Learned estimates of DFT results for materials that may not exist (not calculations):

compound & functional & remark & effective work function [eV] \\
\hline
crystalline HfWN2/HfO2, with 2 interfacial O atoms per nm² & ML-DFT (r2SCAN) & a learned potential made the glass; this method failed a lab check & 4.0 \\
crystalline VWC2/ZrO2, with 4.5 interfacial O atoms per nm² & ML-DFT (r2SCAN) & a learned potential made the glass; this method failed a lab check & 4.1 \\
HfMn on amorphous ZrO2 & ML-DFT (r2SCAN) & a learned potential made the glass; this method failed a lab check & 3.7 \\
TaCd on amorphous HfO2 & ML-DFT (r2SCAN) & a learned potential made the glass; this method failed a lab check & 3.7 \\